Surrogate-model predictions

## α-quartz SiO2 (space group P3221), F on O's site next to S on O's site
estimated HSE results
binding energy (positive if they attract) (F_O(+1) + S_O(0) → F_O–S_O(+1)): 0.59 eV